Estimated by a model fitted to DFT

compound; functional; remark; work of separation [J/m²]
P6_3/mmc YCuO2 (11-20) on I4/mmm Ba2SnO4 (001); ML-estimated r2SCAN+rVV10; -; 1.3
Cmmm Nb5B6 (010) on Im-3m Mo (110); ML-estimated r2SCAN+rVV10; -; 4.8
P6_3/mmc Mo2GaC (10-10) on F-43m AlP (110); ML-estimated r2SCAN+rVV10; this method failed a lab check: work of separation; 1.1
Cmce Ga (001) on Fd-3m Si (110); ML-estimated r2SCAN+rVV10; this method failed a lab check: work of separation; 1.8
P6_3/mmc YSF (0001) on Fm-3m CaF2 (110); ML-estimated r2SCAN+rVV10; -; 1.3
P4_2/mnm MoO2 (100) on P4/mcc NbTe4 (111); ML-estimated r2SCAN+rVV10; -; 0.5
RuAl (110) on a TiAl-terminated Ti3AlN (001) substrate; ML-estimated r2SCAN+rVV10; this method has passed no lab check, and failed one on pairs that react; 4
R-3m Bi (0001) on Ibam SiS2 (010); ML-estimated r2SCAN+rVV10; this method failed a lab check: work of separation; 0.2
Cmc2_1 WP2 (010) on Pmc2_1 AlGaN2 (010) [wurtzite (10-10)]; ML-estimated r2SCAN+rVV10; this method failed a lab check: work of separation; 2.3
Fm-3m Co (111) on Pm-3m LuPd (110); ML-estimated r2SCAN+rVV10; -; 3.1
Pm-3m Pd3Sn (111) on Pnnm FeP2 (010); ML-estimated r2SCAN+rVV10; this method failed a lab check: work of separation; 2.7
P4/mbm Nb3B2 (111) on I4_1/amd NbBO4 (110); ML-estimated r2SCAN+rVV10; this method failed a lab check: work of separation; 2.5
P63/mmc AlTi4N3(0001) on R-3m Bi(01-12); ML-estimated r2SCAN+rVV10; -; 3
P2_1/c HfO2 (10-1) on I4/mcm CsN3 (101); ML-estimated r2SCAN+rVV10; -; 0.9
I41/amd Sn(100) on P4/nmm SnO(001); ML-estimated r2SCAN+rVV10; this method failed a lab check: work of separation; 0.3
I41/amd TiO2(101) on R-3m RbSmO2(10-14); ML-estimated r2SCAN+rVV10; -; 1.1
Sr(001) on NiSi(011) (MnP structure); ML-estimated r2SCAN+rVV10; this method has passed no lab check, and failed one on pairs that react; 2.2
P4_2/mnm TaO2 (100) on F-43m CdS (111)B; ML-estimated r2SCAN+rVV10; this method failed a lab check: work of separation; 0.4
Fm-3m LaSb (100) on Pm-3m TbZn (100); ML-estimated r2SCAN+rVV10; -; 1.6
Im-3m Mo (100) on P2_1/m ZrSe3 (101); ML-estimated r2SCAN+rVV10; this method failed a lab check: work of separation; 2.9
Al (111) on a Ta2B (101) substrate; ML-estimated r2SCAN+rVV10; this method has passed no lab check, and failed one on pairs that react; 3.7
P4/mbm Hf3Si2 (100) on Cmcm Fe3Al2Si4 (010); ML-estimated r2SCAN+rVV10; -; 3.8
P63/mmc InGaO3(11-20) on I4mm Pb2ZrTiO6(110) [perovskite (100)]; ML-estimated r2SCAN+rVV10; -; 2
Pt (111) on a ZrSi (210) substrate; ML-estimated r2SCAN+rVV10; this method has passed no lab check, and failed one on pairs that react; 4.7
Pm-3m MgAg (111) on Pm-3m ScPd3 (100); ML-estimated r2SCAN+rVV10; -; 2.9
Fm-3m LaH2(110) on R3m NiS(02-21); ML-estimated r2SCAN+rVV10; -; 2.5
Fm-3m LaH2 (111) on Pm-3m CoGa (110); ML-estimated r2SCAN+rVV10; -; 2.1
Fd-3m ZrMo2 (111) on Fm-3m YPo (100); ML-estimated r2SCAN+rVV10; -; 2.4
P4/nmm BiOI (001) on Cmc2_1 Cs2S3 (110); ML-estimated r2SCAN+rVV10; -; 0.2
Fm-3m Pd(111) on P63/mmc NiAs(10-11); ML-estimated r2SCAN+rVV10; -; 3.2
P6_3/mmc Be (10-10) on Pnma CaH2 (001); ML-estimated r2SCAN+rVV10; this method failed a lab check: work of separation; 1.3
Fm-3m Ac (111) on Pm-3m TbHg (100); ML-estimated r2SCAN+rVV10; -; 2.1